A fitted model's guesses for possibly hypothetical materials (not calculations):

We ran ML-r2SCAN meta-GGA on Co2CaC2 (I4/mmm, no. 139) and found that its theoretical density is 5.21 g/cm³.

When Hf4BaTe8 (R-3m, no. 166) is calculated with ML-r²SCAN+rVV10, the CIE 1976 lightness is 65.1.

When Fe2TiSc3MgO10 (P1, no. 1) is calculated with ML-r2SCAN meta-GGA, the vibrational Helmholtz free energy at 200 K is 60.3 meV per atom.

We ran ML-HSE06 + spin-orbit coupling on the GaN/Mg0.375Cd0.25Zn0.375O heterojunction on ZnO(0001) and found that its predicted band gap of the second layer is 2.77 eV.

When TaHf2 (I4/mcm, no. 140) is calculated with ML-r2SCAN meta-GGA, the ε_2^inter(1 eV) is 46.4.

When SnPt6Zr (P4/mmm, no. 123) is calculated with ML-r2SCAN meta-GGA, the transverse elastic wave velocity v_t is 2.12 km/s.

When Y21Ge7Te2S7 (R-3m) is calculated with ML-r²SCAN+rVV10, the intensity reflection coefficient at 650 nm is 40.7 %.

We ran ML-r²SCAN+rVV10 on SrBaAsF (P4/nmm, no. 129) and found that its energy distance from the lowest conduction band to the next is 0.30 eV.

When Al on Sn's site in SnTe (Pnma) is calculated with ML-DD-RSH-CAM (remark: further charges may be stable), the (0/-1) CTL below the CBM is 0.15 eV.

We ran ML-r2SCAN meta-GGA on TiYLiO4 (R3, no. 146) and found that its wavenumber of the most intense infrared band is 431 cm⁻¹.

When Lu2Cs3Cl9 (R-3c, no. 167) (at 300 K) is calculated with ML-r²SCAN+rVV10, the median heat-carrier MFP is 9.8 nm.

We ran ML-r²SCAN+rVV10 on CuSeS3 (P-1, no. 2) and found that its unscreened Drude ħω_p is 1.73 eV.